Estimated by a model fitted to DFT

Within surrogate r²SCAN+rVV10, Im-3m Ta(110) on Pnma Ca3SiO(110) (remark: this method failed a lab check: work of separation) is found to have a work of separation (WoS) of 1.73 J/m2. Within surrogate r²SCAN+rVV10, cubic MgO (100) covered by orthorhombic TiB (001) (remark: this method failed a lab check: work of separation) is found to have a work of separation (WoS) of 2.2 J/m2. Within surrogate r²SCAN+rVV10, I4/mmm TaNi2(001) on Im-3m W(100) is found to have a work of separation (WoS) of 6.09 J/m2. cubic TiTc (100) covered by orthorhombic Ni<sub>2</sub>Si (001) was studied in surrogate r²SCAN+rVV10, where its work of separation (WoS) equals 4.78 J/m2. Within surrogate r²SCAN+rVV10, P-6m2 WC(10-10) on Pm-3n V3Si(100) is found to have a work of separation (WoS) of 5.33 J/m2. orthorhombic Y<sub>3</sub>Ge<sub>5</sub> (010) covered by orthorhombic Ag<sub>3</sub>Sn (001) was studied in surrogate r²SCAN+rVV10, where its work of separation (WoS) equals 1.41 J/m2. cubic TbZn (111) covered by hexagonal Y<sub>5</sub>Si<sub>3</sub> (0001) was studied in surrogate r²SCAN+rVV10, where its work of separation (WoS) equals 2.6 J/m2. Within surrogate r²SCAN+rVV10, tetragonal Mo<sub>2</sub>N (001) covered by cubic HfRu (110) is found to have a work of separation (WoS) of 3.92 J/m2. Within surrogate r²SCAN+rVV10, tetragonal ZnGeAs<sub>2</sub> (110) covered by cubic Li<sub>2</sub>Te (110) is found to have a work of separation (WoS) of 0.56 J/m2. Within surrogate r²SCAN+rVV10, monoclinic ScTaO<sub>4</sub> (010) covered by orthorhombic Ag<sub>2</sub>BaSnS<sub>4</sub> (001) is found to have a work of separation (WoS) of 0.64 J/m2. orthorhombic YScO<sub>3</sub> (001) covered by cubic PrPt<sub>2</sub> (110) was studied in surrogate r²SCAN+rVV10 (remark: this method failed a lab check: work of separation), where its work of separation (WoS) equals 1.95 J/m2. Within surrogate r²SCAN+rVV10, rhombohedral BaTiF<sub>6</sub> (11-20) covered by hexagonal SrCuAs (0001) is found to have a work of separation (WoS) of 0.84 J/m2. Pm-3m Ti3InN(100) on F-43m SiC(100) was studied in surrogate r²SCAN+rVV10 (remark: this method failed a lab check: work of separation), where its work of separation (WoS) equals 5.15 J/m2. Within surrogate r²SCAN+rVV10, hexagonal Pd<sub>2</sub>Si (0001) covered by tetragonal Pa (110) is found to have a work of separation (WoS) of 3.97 J/m2. Within surrogate r²SCAN+rVV10, cubic Dy<sub>2</sub>O<sub>3</sub> (110) covered by cubic PdCu<sub>3</sub> (110) (remark: this method failed a lab check: work of separation) is found to have a work of separation (WoS) of 1.71 J/m2. hexagonal Mg (0001) covered by monoclinic Pt<sub>5</sub>Se<sub>4</sub> (001) was studied in surrogate r²SCAN+rVV10, where its work of separation (WoS) equals 1.91 J/m2. cubic GaAs (110) covered by cubic LaPt<sub>2</sub> (110) was studied in surrogate r²SCAN+rVV10 (remark: this method failed a lab check: work of separation), where its work of separation (WoS) equals 1.89 J/m2. Within surrogate r²SCAN+rVV10, Cmc21 Ge2ON2(010) on P42/mnm MgTa2O6(101) is found to have a work of separation (WoS) of 1.72 J/m2. the andalusite-type Al<sub>2</sub>SiO<sub>5</sub> (001)–CoAl (110) interface was studied in surrogate r²SCAN+rVV10 (remark: this method failed a lab check: a work of adhesion's change between two substrates), where its interfacial cleavage energy equals 1.1 J/m2. Within surrogate r²SCAN+rVV10, orthorhombic V<sub>6</sub>Si<sub>5</sub> (011) covered by cubic Na (110) is found to have a work of separation (WoS) of 1.17 J/m2. Within surrogate r²SCAN+rVV10, orthorhombic BaB<sub>2</sub>Se<sub>6</sub> (001) covered by cubic VN (100) (remark: this method failed a lab check: work of separation) is found to have a work of separation (WoS) of 0.55 J/m2. Within surrogate r²SCAN+rVV10, cubic Co<sub>2</sub>MnGa (100) covered by cubic Ti<sub>3</sub>InN (110) is found to have a work of separation (WoS) of 4.7 J/m2. the Ca-terminated orthorhombic perovskite-type CaSnO<sub>3</sub> (010)–Li (110) interface was studied in surrogate r²SCAN+rVV10 (remark: this method failed a lab check: a work of adhesion's change between two substrates), where its interfacial cleavage energy equals 1.13 J/m2. Within surrogate r²SCAN+rVV10, Fm-3m Cu(111) on Fdd2 Ag2O3(110) (remark: this method failed a lab check: work of separation) is found to have a work of separation (WoS) of 3.54 J/m2. hexagonal Hf<sub>2</sub>S (10-12) covered by trigonal SiTe<sub>2</sub> (0001) was studied in surrogate r²SCAN+rVV10, where its work of separation (WoS) equals 2.92 J/m2. orthorhombic Cu<sub>2</sub>CdSiS<sub>4</sub> (010) covered by hexagonal La (0001) was studied in surrogate r²SCAN+rVV10 (remark: this method failed a lab check: work of separation), where its work of separation (WoS) equals 1.44 J/m2. Within surrogate r²SCAN+rVV10, cubic VRh<sub>3</sub> (100) covered by cubic TiN (100) is found to have a work of separation (WoS) of 3.01 J/m2. Within surrogate r²SCAN+rVV10, tetragonal ThOTe (001) covered by cubic YMg (110) (remark: this method failed a lab check: work of separation) is found to have a work of separation (WoS) of 1.09 J/m2. Within surrogate r²SCAN+rVV10, orthorhombic Cs<sub>2</sub>S<sub>3</sub> (010) covered by monoclinic ZnAs<sub>2</sub> (100) is found to have a work of separation (WoS) of 0.45 J/m2. Within surrogate r²SCAN+rVV10, hexagonal MgB<sub>2</sub> (10-11) covered by cubic NbO (100) is found to have a work of separation (WoS) of 3.38 J/m2. P63/mmc Ta3AlC2(0001) on Fd-3m LaMg2(111) was studied in surrogate r²SCAN+rVV10, where its work of separation (WoS) equals 3.26 J/m2. Within surrogate r²SCAN+rVV10, TiSi<sub>2</sub> (111) [Fddd] covered by orthorhombic CoB (001) is found to have a work of separation (WoS) of 3.74 J/m2.